Surrogate-model predictions (not first-principles results)

crystal; space group; functional; result
Cu₄ZnZr; F4̄3m; ML-r2SCAN; plasma frequency 2.08 eV
Y on AlGaAs2(110); -; ML-r2SCAN; interface energy -2.97 J/m²